{"compound": "K5Dy2Cd2GaS9", "space_group": "Cmcm", "method": "ML-r2SCAN+rVV10", "shear modulus [GPa]": 20.4}
{"compound": "Zn2(NbO4)(OH)", "space_group": "P2_1", "method": "ML-HSE06 hybrid DFT", "estimated band gap [eV]": 4.83}
{"compound": "LuGaO3", "space_group": "P63/mmc", "system": "(10-10) surface", "method": "ML-r2SCAN meta-GGA", "ionization energy [eV]": 5.83}
{"compound": "junction between Hg0.6875Zn0.3125Se0.125Te0.875 and Hg0.3125Cd0.625Mg0.0625Te, strained to MgTe (001)", "method": "ML-HSE06+SOC", "remark": "this method failed a lab check", "electron barrier from the first layer into the second [eV]": 0.48}
{"compound": "MoNbB4", "space_group": "P-6m2", "method": "ML-r2SCAN meta-GGA", "shear modulus [GPa]": 223}
{"compound": "Na2Li2Sb2AsIrSe8", "space_group": "Pm", "method": "ML-r2SCAN+rVV10", "estimated band gap [eV]": 0.85}
{"compound": "interface between Pt(001) and CoSi(110)", "method": "ML-r2SCAN+rVV10", "remark": "this method failed a lab check", "work of separation [J/m²]": 4.27}
{"compound": "Ag2SiSeS2", "space_group": "Cmc21", "method": "ML-r2SCAN meta-GGA", "shear modulus [GPa]": 14.2}